Machine-learning estimates, not calculations

* F-43m LiZnN(110) on Pnma Ca2Ge(100): ML-estimated r²SCAN+rVV10 interfacial work of separation 1.38 J/m²
* Li(110)/rutile-structured SiO2(100): ML-estimated r²SCAN+rVV10 (remark: this method failed a lab check: a work of adhesion's change between two substrates) interfacial work of separation 1.06 J/m²
* Sm(0001) on top of ZnSiO3(100): ML-estimated r²SCAN+rVV10 (remark: this method failed a lab check: work of separation) interfacial work of separation 2.64 J/m²
* CuAu(001) on top of ZrN(100): ML-estimated r²SCAN+rVV10 interfacial work of separation 2.44 J/m²
* HoTl(100) on top of BaTiF6(10-10): ML-estimated r²SCAN+rVV10 (remark: this method failed a lab check: work of separation) interfacial work of separation 1.78 J/m²
* CdCN2(11-20) on top of RuSb2(110): ML-estimated r²SCAN+rVV10 interfacial work of separation 0.7 J/m²
* Im-3m Ta(110) on P41212 Ti5Si4(001): ML-estimated r²SCAN+rVV10 interfacial work of separation 3.88 J/m²
* I4/m Ti5Se4(110) on Pnma YCuS2(100): ML-estimated r²SCAN+rVV10 (remark: this method failed a lab check: work of separation) interfacial work of separation 0.5 J/m²
* I4/mmm Hf3Te2(001) on Fm-3m ScB12(100): ML-estimated r²SCAN+rVV10 interfacial work of separation 0.55 J/m²
* Fm-3m YP(100) on P4/nmm LaCuOSe(101): ML-estimated r²SCAN+rVV10 (remark: this method failed a lab check: work of separation) interfacial work of separation 1.22 J/m²
* ScSi(010) on top of Nb3Au(111): ML-estimated r²SCAN+rVV10 interfacial work of separation 2.96 J/m²
* Pt(100) on top of Ba3P2O8(0001): ML-estimated r²SCAN+rVV10 (remark: this method failed a lab check: work of separation) interfacial work of separation 0.53 J/m²